# Properties predicted by machine learning (not simulated directly)

compound  theory  VBO (film − the substrate) [eV]
Pnma GeSe(001) on R-3m GaGeTe(0001)  ML-r2SCAN+rVV10 with HSE06 band edges  -0.14
BaZrN2(001)/6H SiC(0001)A heterostructure, lattice match 2  ML-r2SCAN+rVV10 with HSE06 band edges  -0.52
R-3m CuAlO2(01-12) on Fd-3m La2Hf2O7(110)  ML-r2SCAN+rVV10 with HSE06 band edges  1.77
TlF(100)/BAsO4(100) heterostructure  ML-r2SCAN+rVV10 with HSE06 band edges  5.06